These calculated values have been blurred a little, so none is exact

beta-Ga2O3 (C2/m), substitutional Ca on the Ga site and Mg substituting for Ga on neighbouring sites
functional: approximate HSE06
remark: the host may rearrange around Ca_Ga–Mg_Ga(+1)
binding energy (positive if they attract) (Ca_Ga(+1) + Mg_Ga(0) → Ca_Ga–Mg_Ga(+1)): 0.72 eV

CuAu-I ordered InGaAs2 (P-4m2), arsenic vacancy beside a sulfur atom occupying an arsenic site, an ordered alloy
functional: approximate HSE06
binding energy (Fermi level at the conduction band's bottom): 0.24 eV

crystalline InGaZnO4, with Ga and Zn ordered in rows, Li replacing a Zn atom paired with N substituting for O
functional: approximate HSE06
remark: N_O(+4) may not be converged
stabilization energy of the pair in Li_Zn(-1) + N_O(+4) → Li_Zn–N_O(+3): 0.98 eV

wurtzite GaN, extra N atom between lattice sites next to Si substituting for Ga
functional: approximate HSE06
energy lowering upon pairing, Si_Ga(+1) + N_i(+1) → Si_Ga–N_i(+2): -0.35 eV